1. NpHO in R-3m: ML-DFT (r2SCAN) largest phonon band gap 425 1/cm
2. ordered In0.875Ga0.125Sb in F-43m, #216: ML-r2SCAN+rVV10 largest phonon band gap 5 1/cm
3. rubidium zirconium silver sulfide RbZr4Ag7S12 in P21/c, #14: ML-DFT (r2SCAN) largest phonon band gap 10 1/cm
4. Pr-Sr-Pd compound Pr2SrPd2 in P4/mbm, #127: ML-DFT (r2SCAN) largest phonon band gap 1 1/cm
5. AsI in C2/m, #12: ML-r2SCAN+rVV10 largest phonon band gap 22 1/cm
6. Cs2VSeS2 in C2/m: ML-r2SCAN+rVV10 largest phonon band gap 108 1/cm
7. NaBa4Li3O in I4/mcm: ML-r2SCAN+rVV10 largest phonon band gap 71 1/cm
8. CuCaP2O7 in P-1, #2: ML-DFT (r2SCAN) largest phonon band gap 166 1/cm
9. Ac15Sc15AlSbO48 in P21/c, #14: ML-DFT (r2SCAN) largest phonon band gap 27 1/cm
10. Be2Al3BS8 in C2, #5: ML-DFT (r2SCAN) largest phonon band gap 47 1/cm
11. bismuth nickel oxide Bi12NiO20 in C2, #5: ML-r2SCAN+U largest phonon band gap 28 1/cm
12. MgZnSeS in Pna21: ML-DFT (r2SCAN) largest phonon band gap 22 1/cm
13. HfLiGe in P4/nmm: ML-DFT (r2SCAN) largest phonon band gap 89 1/cm
14. Rb3Mg3TiCdCl13 in Imm2, #44: ML-r2SCAN+rVV10 largest phonon band gap 12 1/cm
15. Hf3ScMnFeN6 in C2: ML-DFT (r2SCAN) largest phonon band gap 38 1/cm
16. hafnium niobium carbide Hf3NbC4 in Cmmm, #65: ML-DFT (r2SCAN) largest phonon band gap 142 1/cm
17. yttrium cobalt nitride YCoN3 in P-1, #2: ML-DFT (r2SCAN) largest phonon band gap 961 1/cm
18. LuMg2O2(BO3) in P21/m, #11: ML-DFT (r2SCAN) largest phonon band gap 277 1/cm
19. Cu2SrSiHfS3 in Cm, #8: ML-DFT (r2SCAN) largest phonon band gap 48 1/cm
20. niobia in Cm, #8: ML-DFT (r2SCAN) largest phonon band gap 24 1/cm
21. CdP2 in P41212: ML-DFT (r2SCAN) largest phonon band gap 78 1/cm
22. potassium tetrafluoroiodate(III) in P-1, #2: ML-DFT (r2SCAN) largest phonon band gap 88 1/cm
23. holmium orthoaluminate in Pnma, #62: ML-r2SCAN+U largest phonon band gap 27 1/cm
24. strontium technetium oxide Sr5Tc3O12 in P-62m, #189: ML-DFT (r2SCAN) largest phonon band gap 34 1/cm
25. calcium dichloride in Fm-3m, #225: ML-DFT (r2SCAN) largest phonon band gap 0 1/cm
26. barium vanadium sulfide Ba2V5S9 in P4/mmm, #123: ML-DFT (r2SCAN) largest phonon band gap 11 1/cm
27. iron manganese oxide Fe2Mn3O8 in P63mc, #186: ML-r2SCAN+U largest phonon band gap 3 1/cm
28. strontium mercury phosphide SrHg2P2 in P-3m1, #164: ML-DFT (r2SCAN) largest phonon band gap 44 1/cm
29. strontium magnesium zinc oxide Sr6Mg2ZnO9 in C2/c, #15: ML-DFT (r2SCAN) largest phonon band gap 9 1/cm
30. SrNi2(PO4)2 in P-1: ML-DFT (r2SCAN) largest phonon band gap 242 1/cm
31. strontium bismuth iron oxide Sr2BiFeO6 in P21/m, #11: ML-r2SCAN+U largest phonon band gap 17 1/cm
32. aluminum triiodide in P63/m, #176: ML-r2SCAN+rVV10 largest phonon band gap 116 1/cm